Surrogate-model predictions for possibly hypothetical materials (not first-principles results):

CaTa₂Ni₄ intermetallic in P4/mmm, tetragonal was studied in ML-DFT (r2SCAN), where its cohesive energy (E_coh) equals 5.35 eV per atom.
tin tantalum sulfide (SnTa₂S₆) in P3̄, trigonal was studied in ML-DFT (r2SCAN), where its cohesive energy (E_coh) equals 5.07 eV per atom.
Within ML-DFT (r2SCAN), SiAl3 in P63/mmc is found to have a cohesive energy (E_coh) of 3.70 eV per atom.
Within ML-DFT (r2SCAN), Ta₈SiP in Cmmm, orthorhombic is found to have a cohesive energy (E_coh) of 7.54 eV per atom.
BaSr₃N₂H₂ in Cm, monoclinic was studied in ML-DFT (r2SCAN), where its cohesive energy (E_coh) equals 3.45 eV per atom.
Within ML-r²SCAN+rVV10, HgVP2 in I-42d is found to have a cohesive energy (E_coh) of 3.37 eV per atom.
Within ML-r²SCAN+rVV10, barium iridium antimonide (BaIr₄Sb₁₂) in Im3̄, cubic is found to have a cohesive energy (E_coh) of 4.30 eV per atom.
potassium aluminum titanium selenide (K₂Al₂TiSe₆) in C2/m, monoclinic was studied in ML-r²SCAN+rVV10, where its cohesive energy (E_coh) equals 4.04 eV per atom.
Within ML-r²SCAN+rVV10, copper cadmium gallium telluride (CuCdGaTe₃) in I4̄2d, tetragonal is found to have a cohesive energy (E_coh) of 3.01 eV per atom.
Within ML-DFT (r2SCAN), calcium silver indium phosphide (Ca₃AgIn₃P₂) in P4mm, tetragonal is found to have a cohesive energy (E_coh) of 3.33 eV per atom.
La₃As₃Se in R3c, rhombohedral was studied in ML-DFT (r2SCAN), where its cohesive energy (E_coh) equals 5.08 eV per atom.
bismuth aluminum titanium oxide (BiAlTiO₅) in Pbam, orthorhombic was studied in ML-DFT (r2SCAN), where its cohesive energy (E_coh) equals 5.79 eV per atom.
Within ML-DFT (r2SCAN), Li₄Rh₂VSn intermetallic in P4̄m2, tetragonal is found to have a cohesive energy (E_coh) of 3.49 eV per atom.
Within ML-r²SCAN+rVV10, K₂Pd₂Sn intermetallic in Immm, orthorhombic is found to have a cohesive energy (E_coh) of 3.14 eV per atom.
CaY21In17Ge7Ir16Pt7 in P3m1 was studied in ML-DFT (r2SCAN), where its cohesive energy (E_coh) equals 5.38 eV per atom.
AuClF₂ in Pnna, orthorhombic was studied in ML-r²SCAN+rVV10, where its cohesive energy (E_coh) equals 2.70 eV per atom.
Within ML-r²SCAN+rVV10, (SbO)(BF₃)(B₂F₇) in P1, triclinic is found to have a cohesive energy (E_coh) of 5.09 eV per atom.
Within ML-r²SCAN+rVV10, NaLiCr2PbO8 in R-3m is found to have a cohesive energy (E_coh) of 4.76 eV per atom.
yttrium molybdenum oxide (YMoO₄) in P1̄, triclinic was studied in ML-DFT (r2SCAN), where its cohesive energy (E_coh) equals 6.40 eV per atom.
Within ML-DFT (r2SCAN), strontium ruthenium copper antimonide (Sr₂Ru₂CuSb₄) in P2/m, monoclinic is found to have a cohesive energy (E_coh) of 3.87 eV per atom.
ScCu intermetallic in Cmcm, orthorhombic was studied in ML-DFT (r2SCAN), where its cohesive energy (E_coh) equals 4.19 eV per atom.
Within ML-r²SCAN+rVV10, Y₃Si₈Ge₃Te₁₇ in C222, orthorhombic is found to have a cohesive energy (E_coh) of 3.85 eV per atom.
Within ML-r²SCAN+rVV10, Zn₂GeP₂Pd in P4/mmm, tetragonal is found to have a cohesive energy (E_coh) of 3.27 eV per atom.
Within ML-DFT (r2SCAN), NaMn(SN)₃ in R3̄, rhombohedral is found to have a cohesive energy (E_coh) of 3.73 eV per atom.
Zr₁₅C₄N₆ in P3̄m1, trigonal was studied in ML-r²SCAN+rVV10, where its cohesive energy (E_coh) equals 7.30 eV per atom.
Within ML-r²SCAN+rVV10, In₈CAs₇HS₃₁ in P1, triclinic is found to have a cohesive energy (E_coh) of 3.37 eV per atom.
Within ML-DFT (r2SCAN), CaTh₄(AsO₄)₆ in C2, monoclinic is found to have a cohesive energy (E_coh) of 5.66 eV per atom.
Within ML-DFT (r2SCAN), barium silver neodymium oxide (BaAgNdO₃) in Cmcm, orthorhombic is found to have a cohesive energy (E_coh) of 5.38 eV per atom.
Within ML-DFT (r2SCAN), LaAlTeO₆ in P2₁2₁2₁, orthorhombic is found to have a cohesive energy (E_coh) of 5.57 eV per atom.
Within ML-r²SCAN+rVV10, Cs2PuBi2Te2Se4 in P-1 is found to have a cohesive energy (E_coh) of 3.41 eV per atom.
Within ML-DFT (r2SCAN), Lu₂Sc₆Al₅Co₁₅Ag₉Au₃ in Amm2, orthorhombic is found to have a cohesive energy (E_coh) of 4.21 eV per atom.
Within ML-DFT (r2SCAN), Sc7CrGa7Fe3 in P3m1 is found to have a cohesive energy (E_coh) of 4.11 eV per atom.